ML-r²SCAN+rVV10 with HSE06 band edges gives Pm-3m ScPd3(111) on P42/mnm SnO2(100) (remark: this method failed a lab check) a ΦBn of -0.35 eV.
ML-r²SCAN+rVV10 with HSE06 band edges gives Fm-3m NbN(100) on P63mc PbI2(0001) (remark: this method failed a lab check) a ΦBn of -0.58 eV.
ML-r²SCAN+rVV10 with HSE06 band edges predicts that Fm-3m LaTe(100) on Ia-3 Tm2O3(110) (remark: this method failed a lab check; 4f levels left out) has a ΦBn of 1.08 eV.
ML-r²SCAN+rVV10 with HSE06 band edges gives Ta₄AlC₃(0001) [P6₃/mmc]/Si₃Ge(112) [P-4m2] [diamond structure (110)] (remark: this method failed a lab check) a ΦBn of 0.25 eV.
ML-r²SCAN+rVV10 with HSE06 band edges gives YP(100) [Fm-3m]/AlF₃(11-20) [R-3c] (remark: this method failed a lab check) a ΦBn of 2.52 eV.
ML-r²SCAN+rVV10 with HSE06 band edges predicts that NiSi(001) [Pnma]/ZnF₂(100) [P4₂/mnm], coincidence cell 4 (remark: this method failed a lab check) has a ΦBn of 1.25 eV.
ML-r²SCAN+rVV10 with HSE06 band edges gives CuTe(001) [Pmmn]/Ag₃PS₄(100) [Pmn2₁], coincidence cell 2 (remark: this method failed a lab check) a ΦBn of 1.38 eV.
ML-r²SCAN+rVV10 with HSE06 band edges predicts that Ti(0001) [P6₃/mmc]/ZnRh₂O₄(111) [Fd-3m] (remark: this method failed a lab check) has a ΦBn of 0.78 eV.
ML-r²SCAN+rVV10 with HSE06 band edges predicts that YGe(001) [Cmcm]/BaTiO₃(010) [Amm2] (remark: this method failed a lab check) has a ΦBn of 0.12 eV.
ML-r²SCAN+rVV10 with HSE06 band edges predicts that Fm-3m Au(111) on Fddd Ag2SO4(111) (remark: this method failed a lab check) has a ΦBn of 1.90 eV.
ML-r²SCAN+rVV10 with HSE06 band edges gives NbIr(100) [P4/mmm]/NaBr(110) [Fm-3m] (remark: this method failed a lab check) a ΦBn of 1.22 eV.
ML-r²SCAN+rVV10 with HSE06 band edges predicts that P-3m1 PdTe2(0001) on F-43m SiC(110) (remark: this method failed a lab check) has a ΦBn of 0.52 eV.
ML-r²SCAN+rVV10 with HSE06 band edges gives Ta₂GaC(0001) [P6₃/mmc]/CaPtF₆(11-20) [R-3] (remark: this method failed a lab check) a ΦBn of 1.29 eV.
ML-r²SCAN+rVV10 with HSE06 band edges predicts that SrPd₅(10-10) [P6/mmm]/CaMg₂N₂(0001) [P-3m1] (remark: this method failed a lab check) has a ΦBn of 2.58 eV.
ML-r²SCAN+rVV10 with HSE06 band edges gives Ba₂Nb₅O₉(001) [P4/mmm]/LaYO₃(100) [Pnma] (remark: this method failed a lab check) a ΦBn of 2.72 eV.
ML-r²SCAN+rVV10 with HSE06 band edges predicts that Fm-3m ScS(100) on I-4 ZnAl2Te4(100) (remark: this method failed a lab check) has a ΦBn of 0.77 eV.